Compound, Symmetry, Case, Theory, Result
tetragonal Ti3Sc2 (001) surface, "I4/mmm, tetragonal", -, an ML model of the study of adsorption in HSE06+D4 (starting from r2SCAN's structures), adsorption energy ΔE_H calculated with HSE06+D4 -1.05 eV
hexagonal ZrB2 (zirconium diboride), "P6/mmm, hexagonal", (10-11) slab, ML-RPBE, energy of nitrogen adsorption with the revised Perdew–Burke–Ernzerhof (RPBE) functional -1.35 eV
trigonal Sc4Cd2SiPS8 (01-11) surface, "P-3m1, trigonal", -, ML-DFT (r2SCAN), r²SCAN adsorption energy of OOH 2.57 eV
cubic VNi20Au2B6 (111) surface, "Fm-3m, cubic", -, ML-RPBE, ΔE_OH* (RPBE) -0.11 eV
BiPd2Se2, P63/mmc, (10-10) surface, ML-RPBE, energy of oxygen adsorption with the revised Perdew–Burke–Ernzerhof (RPBE) functional 1.79 eV
tetragonal TiPd15Sn4 (113) surface, "P4/mmm, tetragonal", -, an ML model of the study of adsorption in HSE06 (starting from r2SCAN's structures), DFT-HSE06 adsorption energy of atomic hydrogen -0.81 eV
BaIn2Te2Se2, Cm, (31-3) surface, an ML model of the study of adsorption in HSE06 (starting from r2SCAN+rVV10's structures), energy of adsorption of CO from the Heyd–Scuseria–Ernzerhof (HSE06) functional -0.22 eV
ScAl2Zr, Fm-3m, (311) surface, ML-RPBE, energy of hydrogen adsorption with the revised Perdew–Burke–Ernzerhof (RPBE) functional -0.75 eV
Ni3Ge2N, Cmmm, (010) surface, ML-RPBE, ΔE_HCOO* (RPBE) -0.72 eV
monoclinic Rb5Sc2Hg4Se2S9 (22-1) surface, "C2/c, monoclinic", -, an ML model of the study of adsorption in HSE06 (starting from r2SCAN's structures), energy of adsorption of OH from the Heyd–Scuseria–Ernzerhof (HSE06) functional 0.30 eV
monoclinic CoFeSe4 (100) surface, "P2/m, monoclinic", -, an ML model of the study of adsorption in HSE06+D4 (starting from r2SCAN's structures), adsorption energy ΔE_H calculated with HSE06+D4 -0.26 eV
SrCa3Pd, Pmn21, (120) surface, ML-RPBE, ΔE_CO* (RPBE) -1.04 eV